# Learned estimates of DFT results for known or invented materials (not first-principles results)

ML-r²SCAN+rVV10 predicts that orthorhombic Hg1 S3 Zn2 in Cmc2_1 (temperature: 300) has a directionally averaged lattice thermal conductivity κ_l at 300 K for a monoisotopic composition (Peierls–Boltzmann equation, r2SCAN) of 2.48 W/m-K.
ML-r²SCAN predicts that tetragonal Br1 Ce1 N1 in P4/nmm (at 300 K) has an isotope-pure lattice thermal conductivity (LTC) of 6.3 W/m-K.
ML-r²SCAN predicts that tetragonal Be2 In6 Mg4 Te15 in I4_1md has a directionally averaged lattice thermal conductivity κ_l at 300 K for a monoisotopic composition (Peierls–Boltzmann equation, r2SCAN) of 1.52 W/m-K.
ML-r²SCAN predicts that BaSb2O6 in P-3 (at 300 K) has an isotope-pure lattice thermal conductivity (LTC) of 7.6 W/m-K.
ML-r²SCAN+rVV10 gives orthorhombic Be1 Te2 Zn1 in Pna2_1 a directionally averaged lattice thermal conductivity κ_l at 300 K for a monoisotopic composition (Peierls–Boltzmann equation, r2SCAN) of 15.8 W/m-K.
ML-r²SCAN+U predicts that monoclinic Ba2 Br1 F7 Ni2 in P2_1/m (at 300 K) has an isotope-pure lattice thermal conductivity (LTC) of 1.44 W/m-K.
ML-r²SCAN predicts that chalcopyrite GaAlP2 (temperature: 300) has a directionally averaged lattice thermal conductivity κ_l at 300 K for a monoisotopic composition (Peierls–Boltzmann equation, r2SCAN) of 49 W/m-K.
ML-r²SCAN gives orthorhombic B1 Be1 H5 in C222_1 (at 300 K) an isotope-pure lattice thermal conductivity (LTC) of 6.1 W/m-K.